Approximate values from a learned model for materials that may not exist (not simulated directly):

* ScAg4 on GaN (0001): ML-r2SCAN interface energy 0.82 J/m²
* Ti3SiC2 on AlP (001): ML-r2SCAN interface energy -0.52 J/m²